# Values estimated by a neural network for materials that may not exist (not calculations)

Task: estimate the ML-r2SCAN with HSE06 band edges result for N on S's site in AgZn3InS5 (P1) (remark: further charges may be stable).
Answer: transition level above valence band (0/-1) 0.36 eV

Q: What does ML-GW (G0W0 from r2SCAN) give for Ruddlesden–Popper LiLaTiO₄?
A: The estimated band gap is 4.66 eV.

Q: What does ML-HSE06 hybrid DFT give for NaTlCuBr₃ (P2₁/m)?
A: The electronic permittivity is 3.82.

Task: estimate the ML-r2SCAN+rVV10 result for amorphous W₀.₇₄Zn₀.₂₆O₂.₄₈ (remark: a learned potential made the glass).
Answer: formation energy -2.17 eV/atom

Task: estimate the ML-r2SCAN+rVV10 result for Y6SiS5 (C2/m).
Answer: bulk modulus 93 GPa

Q: What does ML-r2SCAN meta-GGA give for Sn₃S₅ (Cc) (at 300 K)?
A: The isotopically pure lattice thermal conductivity is 0.80 W/(m K).

Q: What does ML-r2SCAN+rVV10 give for C₁₈H₁₇ClO₂S (P1̄)?
A: The mean electron effective mass is 7.7 m_e.

Task: estimate the ML model of a dielectric-dependent hybrid with spin–orbit coupling result for K0.5Ag0.5TaO3/LaAl0.25Sc0.75O3 on LaAlO3(001) (remark: this method failed a lab check).
Answer: electron barrier from the first layer into the second 2.59 eV

Task: estimate the ML-r2SCAN meta-GGA result for Ba₄SrZr₅O₁₅ (I4̄2m).
Answer: hole mass 2.70 m_e

Task: estimate the ML-r2SCAN meta-GGA result for Mn₈RuPt₇ (C2/m).
Answer: bulk modulus 176 GPa

Task: estimate the ML-r2SCANh result for Mn15BaSe8S8 (Fmm2).
Answer: formation energy -1.15 eV/atom

Q: What does ML-r2SCAN meta-GGA give for Ca₂LaRuO₆ (P2₁/c) (remark: without LO-TO splitting)?
A: The highest zone-center phonon frequency is 706 cm-1.

Task: estimate the ML-HSE06 hybrid DFT result for MgAl₆S₁₂ (C2/m).
Answer: estimated band gap 1.73 eV

Task: estimate the ML-r2SCAN and r2SCAN+rVV10 result for BaSn3S4 (Cm).
Answer: static dielectric constant 24.8

Q: What does ML-r2SCAN+rVV10 give for a dilute Sn solute in Bi (C2/m)?
A: The heat of solution from its element is 0.20 eV.

Q: What does an ML model of a dielectric-dependent hybrid with spin–orbit coupling give for the junction between K₀.₅Ag₀.₅SbO₃ and La₀.₅Bi₀.₅InO₃ on KTaO₃(001) (remark: this method failed a lab check)?
A: The hole barrier from the first layer into the second is -0.41 eV.

Task: estimate the ML-r2SCAN+rVV10 result for P63/mmc Os(10-11) on Pnma GdAlO3(110) (remark: this method failed a lab check).
Answer: work of separation 1.76 J/m²

Q: What does an ML model of a learned potential give for amorphous Al₀.₆₅La₀.₂₇Sc₀.₀₈OxNy (N/(N+O) = 0.06)?
A: The density is 4.15 g/cm³.

Task: estimate the ML-r2SCAN+rVV10 result for the rock salt-structured KBr(001)–Ag(111) interface (remark: this method failed a lab check).
Answer: work of separation 0.38 J/m²

Task: estimate the ML-r2SCAN+rVV10 result for CdCu₆IrPd₆ (Cmm2).
Answer: shear modulus 57 GPa

Q: What does ML-r2SCAN meta-GGA give for PdCo(221) (Pm3̄m)?
A: The work function is 4.64 eV.

Task: estimate the ML-r2SCAN meta-GGA result for CaCuZn (Imm2).
Answer: plasma frequency 4.83 eV

Task: estimate the ML-r2SCAN+rVV10 with HSE06 band edges result for the NiAl(110)/1L ZrS₂ contact (remark: this method failed a lab check).
Answer: electron barrier 0.39 eV

Task: estimate the ML-r2SCAN meta-GGA result for KCo₄P₃ (P4/mmm).
Answer: formation energy -0.48 eV/atom